# Machine-learning estimates for real and hypothetical materials

When Ba₂Ga₆Ge₃ in P6̄2m is calculated with ML-r²SCAN, the intraband plasma frequency is 3.3 eV.

When cadmium(101̄0) (P6₃/mmc) on an indium nitride (0001)A (P6₃mc) substrate is calculated with ML-r2SCAN+rVV10 with HSE06 band edges (remark: this method failed a lab check), the n-type Schottky barrier height is -0.6 eV.

We ran ML-r²SCAN on Au₄Cu₃Pd₂ in C2/m and found that its bulk modulus B0 is 163 GPa.

We ran ML-r²SCAN on non-crystalline MgAlSiOx (Mg:Al:Si = 39:35:26) (remark: a learned potential made the glass) and found that its energy of formation is -3.0 eV/atom.

We ran ML-r²SCAN on LiNa₂O₁₂U₃ in P321 and found that its estimated E_gap is 1.5 eV.

We ran ML-r²SCAN on O₃W(123̄2) in R3̄c (from the bulk band edges) and found that its ionization potential is 8.7 eV.

When Cd₃Mg₁₂S₅Se₁₀ in P3 (300 K) is calculated with ML-r2SCAN+rVV10, the lattice thermal conductivity without isotope scattering is 6 W/m-K.

We ran ML-r2SCAN+rVV10 with HSE06 band edges on a Ta₂Se contact to ML lead iodide (remark: this method failed a lab check) and found that its n-type Schottky barrier height is -0.3 eV.

We ran ML-r²SCAN on Ge₂In₂S₃(101̄0) in P3̄m1 and found that its ionization potential is 5.0 eV.

We ran ML-r²SCAN on HfKLiS₃ in Cmcm (remark: without LO-TO splitting) and found that its ω_max(Γ) is 432 1/cm.

When LuRh₂(111) (Fd3̄m) deposited on chrome carbide (001) (Pnma) is calculated with ML-r2SCAN+rVV10 (remark: this method failed a lab check), the separation work is 4.5 J/m^2.

We ran ML-r²SCAN on ZrTe3 on GaN(0001) and found that its interfacial energy per unit area (γ_int) is 1.1 J/m^2.

When K₂La₂S₃Se(101̄) in P1̄ (from the bulk band edges) is calculated with ML-HSE06, the ionization potential is 5.3 eV.

When InMn₂Pd₅(041) in Pbam is calculated with ML-r²SCAN, the work function is 4.6 eV.

When the (010) surface of Tl2Np2O7 in C2/m (from the bulk band edges) is calculated with ML-HSE06, the ionization potential is 5.8 eV.

When F₈Nb₂O in P2/c is calculated with ML-r2SCAN+rVV10, the mh is 16 m_0.

When La₂Ni₃Zn in R3̄m is calculated with ML-r²SCAN, the estimated E_gap is 0.0 eV.

When iron(110) on top of polar orthorhombic hafnia-type hafnium oxide (210) is calculated with ML-r2SCAN+rVV10 (remark: this method failed a lab check), the ideal work of separation (W_sep) is 1.7 J/m^2.

When a neutral Ca-site vacancy (V(Ca)) in Ca₅Sb₂Te₂ in Cmce (Ca-rich) is calculated with ML-r²SCAN, the ΔEf is 2.7 eV.

We ran ML-r2SCAN+rVV10 on magnesium pyrovanadate (001) (P1̄) deposited on strontium sulfide (100) (Fm3̄m) (remark: this method failed a lab check) and found that its separation work is 0.6 J/m^2.

We ran ML-r²SCAN on a dilute Al solute in Ag in P6₃/mmc and found that its enthalpy of solution from the pure element is -0.2 eV.

When Ni alloyed with Nb (T = 450 K) is calculated with ML-r²SCAN, the free energy change per solute atom on segregation from the bulk to grain boundaries is -0.6 eV.

We ran ML-r²SCAN on ScSi₃ in C2/m and found that its formation enthalpy is -0.3 eV/atom.

We ran ML-r²SCAN on Ba₃NaO₆Ru in R3̄c and found that its estimated E_gap is 1.6 eV.